Estimated by a model fitted to DFT

Calculations on I-42d CdSiAs2(101) on I-42m Cu2CdGeTe4(001) with ML-estimated r2SCAN+rVV10 yield an ideal work of separation (W_sep) of 0.57 J/m2.

Calculations on Fm-3m Cs2GeF6(111) on R-3 ScCl3(0001) with ML-estimated r2SCAN+rVV10 yield an ideal work of separation (W_sep) of 0.18 J/m2.

Calculations on Pd(111) on Ba2ZnAs2(110) with ML-estimated r2SCAN+rVV10 (remark: this method failed a lab check: work of separation) yield an ideal work of separation (W_sep) of 1.59 J/m2.

Calculations on Ca(111) on Zr2InN(0001) with ML-estimated r2SCAN+rVV10 yield an ideal work of separation (W_sep) of 2.01 J/m2.

With ML-estimated r2SCAN+rVV10, we obtain for Hf5Si3(10-10) on MgGeN2(010) (remark: this method failed a lab check: work of separation) an ideal work of separation (W_sep) of 3.09 J/m2.

Calculations on Ti3Al(0001) on CaCO3(10-11) with ML-estimated r2SCAN+rVV10 (remark: this method failed a lab check: work of separation) yield an ideal work of separation (W_sep) of 0.85 J/m2.

Calculations on TaTe2(20-1) on Ta(100) with ML-estimated r2SCAN+rVV10 yield an ideal work of separation (W_sep) of 2.25 J/m2.

Calculations on HoTl(111) on NdCd(110) with ML-estimated r2SCAN+rVV10 yield an ideal work of separation (W_sep) of 1.92 J/m2.